Surrogate-model predictions

[ML-estimated r2SCAN+rVV10] TmTl(110)/ruthenium diantimonide (110) junction (remark: this method failed a lab check: work of separation): ideal work of separation = 1.78 J/m²
[ML-estimated r2SCAN+rVV10] molybdenum(111)/KYS2(10-11) junction (remark: this method failed a lab check: work of separation): ideal work of separation = 1.17 J/m²
[ML-estimated r2SCAN+rVV10] Ca4Bi2O(001)/barium ditelluride (112) junction: ideal work of separation = 0.48 J/m²
[ML-estimated r2SCAN+rVV10] Ti2Se(100)/silica(001) (P41212) junction (remark: this method failed a lab check: work of separation): ideal work of separation = 2.47 J/m²